Estimates from a network trained on simulations for known or invented materials:

According to ML-DFT (r2SCAN), the trigonal KTi2VS6 (10-10) surface (P-31m) has an adsorption energy of H by r2SCAN of 0.01 eV. At the ML model of a learned potential level, amorphous Si71Ti29 oxynitride with 21% N shows a density of 2.79 g/cm³. At the ML-r2SCAN with HSE06 band edges level, Cr3Ga on AlN(10-10) (remark: this method failed a lab check) shows an electron barrier of 2.69 eV. At the ML-DFT (r2SCAN) level, monoclinic PoTi2O6 (Cm) (remark: without LO-TO splitting) shows a highest zone-center phonon of 828 cm-1. According to ML-DFT (r2SCAN), the cubic TiFeNiAl (110) surface (F-43m) has a surface energy of 2.25 J/m2. According to ML-r2SCAN+rVV10, Sn3TeSe2 (P21/m) has a shear modulus of 17.1 GPa. According to ML-DFT (r2SCAN), amorphous La62Al29Si9 oxide (remark: a learned potential made the glass) has a formation energy of -3.44 eV/atom. According to ML-DFT (r2SCAN), Si3W on amorphous HfO2 with 4.5 O/nm² between them (remark: a learned potential made the glass) has a unrelaxed work of separation of 2.86 J/m². According to ML-r2SCAN with HSE06's shift, non-crystalline Si28.8Zr11.2O20.4N39.6 (remark: a learned potential made the glass; this method failed a lab check) has an estimated Tauc gap of 3.56 eV. According to ML-r2SCAN+rVV10, amorphous Ge48Y28Hf24 oxide (remark: a learned potential made the glass) has a density of 5.84 g/cm³. At the ML-DFT (r2SCAN) level, monoclinic La4MgZnGe2O12 (P21/c) shows a formation energy of -2.96 eV/atom. According to ML-r2SCAN with HSE06 band edges, Ni(Zn) in orthorhombic Zn2VN3 (Cmc21) (remark: further charges may be stable) has a transition level above valence band (0/-1) of 2.14 eV. According to ML-DFT (r2SCAN), rhombohedral Ti2Sn10W2C5 (R3) has a plasma frequency of 3.42 eV. According to ML-DFT (r2SCAN), monoclinic La2Zn2O5 (Cc) has an electron effective mass of 0.52 m_e. At the ML-r2SCAN+rVV10 level, the monoclinic In3GaSb2P2 (101) surface (P21) shows a surface energy of 0.67 J/m2. According to ML-DFT (r2SCAN), non-crystalline Sn2TeSe7 (remark: a learned potential made the glass) has a static dielectric constant of 13.5. At the ML-r2SCAN+rVV10 level, monoclinic LiCuSbTe3 (P21/m) shows an estimated band gap of 0.00 eV. According to ML-r2SCAN with hybrid band edges, Ti0.9Al0.1O1.95/AlGaAs2 (remark: a learned potential made the glass; this method failed a lab check) has an electron barrier of -0.08 eV. At the ML-DFT (r2SCAN) level, crystalline TaMo deposited on Al2O3, with 2 O/nm² at the interface (remark: a learned potential made the glass) shows a unrelaxed work of separation of 2.26 J/m². According to ML-r2SCAN+rVV10, the (001) surface of C6F6 (P21/c) has an ionization potential of 7.55 eV. At the ML-r2SCAN+rVV10 level, AgMg(110) on MoB(110) (α-MoB structure) (remark: this method failed a lab check) shows a work of separation of 2.42 J/m². At the ML-HSE06 on a learned potential's paths level, Ba interstitial migration in monoclinic BaRuO4 (P2/c) (ion charge: 2, path: the easiest) shows a migration barrier of 0.51 eV. According to ML-DFT (r2SCAN), orthorhombic PbDyCuSe3 (Pnma) has a shear modulus of 25.7 GPa. According to ML-r2SCAN+rVV10, monoclinic Ba2RhPO (P21/m) has a shear modulus of 23.9 GPa. At the ML-r2SCAN+rVV10 with HSE06 band edges level, Ni(Sn) in tetragonal SnF4 (I4/mmm) (in the growth that favours it most) (remark: further charges may be stable) shows a formation energy with Fermi level in mid gap of 2.08 eV. At the ML-DFT (r2SCAN) level, monoclinic Ba16Ca8Zn6Ga3 (C2/m) shows a plasma frequency of 1.24 eV. According to ML-r2SCAN+rVV10 with HSE06 band edges, P63/mmc Ru(0001) on Fm-3m MgO(100) (remark: this method failed a lab check) has an electron barrier of 3.60 eV. According to ML-r2SCAN+rVV10, two-layer GaGeTe (remark: this method failed a lab check) has a work of separation of 0.251 J/m². According to ML-DFT (r2SCAN), Cu as a dilute alloying solute in cubic Nb (Im-3m) has a heat of solution from its element of 0.46 eV. According to ML-r2SCAN+rVV10, RuAl(110) on Pd-ended PdCoO2(0001) (delafossite structure) (remark: this method failed a lab check) has a work of separation of 4.90 J/m². At the ML model of the study of adsorption in HSE06 (starting from r2SCAN+rVV10's structures) level, the (001) surface of MnFe8 (P2/m) shows an adsorption energy of CO by HSE06 of -1.96 eV. At the ML model of the study of a defect (r2SCAN, against HSE06's band edges) level, H(i) in orthorhombic YGaO3 (Pnma) (remark: further charges may be stable) shows a defect's formation energy in mid-gap, under the growth that favours it of 1.26 eV.